{"compound": "Na2Zn3V2O8(OH)2", "space_group": "C2/m", "method": "ML-r²SCAN+U", "vib. free energy (600 K) [meV atom⁻¹]": -27}
{"compound": "LiSrZr2F11", "space_group": "P312", "method": "ML-r2SCAN meta-GGA", "vib. free energy (600 K) [meV atom⁻¹]": -91}
{"compound": "RaHf(PO4)2", "space_group": "C2/m", "method": "ML-r2SCAN meta-GGA", "vib. free energy (600 K) [meV atom⁻¹]": -33}
{"compound": "Mn2VSe4", "space_group": "C2/m", "method": "ML-r2SCAN meta-GGA", "vib. free energy (600 K) [meV atom⁻¹]": -173}